Learned estimates of DFT results for known or invented materials:

K2Pu3O8(TeO3)2 (P-1) by ML-r2SCAN+U (remark: without LO-TO splitting) -> highest Γ-point phonon frequency 857 cm⁻¹
Zr2CdC (zirconium cadmium carbide) (R-3m), (10-14) facet by ML-RPBE -> E_ads(N) from RPBE -1.80 eV
NbV3FeSe6 (niobium vanadium iron selenide) (C2) by ML-r2SCAN meta-GGA -> E_form -0.89 eV per atom
MgEr on top of AlN(000-1) by ML-r2SCAN with HSE06 band edges (remark: this method failed a lab check; 4f levels left out) -> φ_Bn 1.74 eV
InGa7As8 (indium gallium arsenide) (Pm) by ML-r2SCAN meta-GGA -> E_form -0.42 eV per atom
intermetallic VMnTa4 (Cmmm) by ML-r2SCAN meta-GGA -> estimated E_gap 0.00 eV
KSrSb (potassium strontium antimonide) (Pnma) by ML-r2SCAN+rVV10 -> m_e* 0.33 m0
Mg3CdS4 (magnesium cadmium sulfide) (P-43m) by ML-r2SCAN+rVV10 -> orientation-averaged linear expansion coefficient α(300 K) 4.6 10⁻⁶/K